Surrogate-model predictions for real and hypothetical materials (not first-principles results).

1. CaW2O3(PO4)(P2O7) (space group Cc, No. 9): ML-r2SCAN+U and HSE06 size of hydrostatic d 1.5 pC/N
2. rubidium zinc phosphate (space group P2_1, No. 4): ML-DFT-r2SCAN size of hydrostatic d 1.5 pC/N
3. NaBiSiO4 (space group P6_3, No. 173): ML-DFT-r2SCAN size of hydrostatic d 14.4 pC/N
4. RaInF5 (space group C222_1, No. 20): ML-DFT-r2SCAN size of hydrostatic d 0.0 pC/N
5. CaAs2F12 (space group C2, No. 5): ML-r2SCAN+rVV10 and r2SCAN size of hydrostatic d 0.4 pC/N
6. MgCr2O2F6 (space group P1): ML-r2SCAN+U and HSE06 size of hydrostatic d 4.1 pC/N
7. Li3BiO3 (space group P2_1, No. 4): ML-DFT-r2SCAN size of hydrostatic d 1.9 pC/N
8. BaGa2GeTe5 (space group Ima2, No. 46): ML-DFT-r2SCAN size of hydrostatic d 4.2 pC/N